Calculated results with some random noise added

[approximate HSE06] wurtzite GaN [P63mc], Li on Ga's site next to interstitial H: transition level above valence band (+1/0) = 0.48 eV
[approximate HSE06] c-indium sesquioxide, F–N complex (F_O–N_O): binding energy (positive if they attract) (F_O(+1) + N_O(+3) → F_O–N_O(+4)) = -0.75 eV
[approximate HSE06] rutile germanium oxide [P4_2/mnm, No. 136], N–N complex (N_O–N_O): transition level above valence band (0/-1) = 2.11 eV
[approximate HSE06] monoclinic gallia, F–Ti complex (F_O–Ti_Ga): binding energy (positive if they attract) (F_O(+1) + Ti_Ga(+1) → F_O–Ti_Ga(+2)) = -0.49 eV
[approximate HSE06] monoclinic ZrO2 [P21/c], interstitial O: transition level above valence band (+2/0) = 0.4 eV
[approximate HSE06] cubic Y2O3 [Ia-3], F on O's site next to interstitial H: transition level above valence band (0/-1) = 5.07 eV
[approximate HSE06] 4H-carborundum, F–vacancy complex (F_C–V_C): binding energy (positive if they attract) (F_C(+1) + v_C(-1) → F_C–v_C(0)) = 2.54 eV
[approximate HSE06] diamond cubic Si [Fd-3m], Pt on Si's site next to interstitial H: binding energy (positive if they attract) (Pt_Si(0) + H_i(-1) → Pt_Si–H_i(-1)) = 1.73 eV